Estimated by a model fitted to DFT

According to surrogate r2SCAN+rVV10, orthorhombic germanium monosulfide (001)/monoclinic scandium niobate (010) has a work of separation W_sep of 0.37 J m⁻².
According to surrogate r2SCAN+rVV10, R-3c Fe2O3(01-12) on Fm-3m Ar(110) has a work of separation W_sep of 0.22 J m⁻².
At the surrogate r2SCAN+rVV10 level, cerium(001) on top of tungsten monoboride (112) (remark: this method has passed no lab check, and failed one on pairs that react) shows a work of separation W_sep of 3.6 J m⁻².
At the surrogate r2SCAN+rVV10 level, cubic LaPb3(100)/cubic TiW(110) [bcc (110)] shows a work of separation W_sep of 2.36 J m⁻².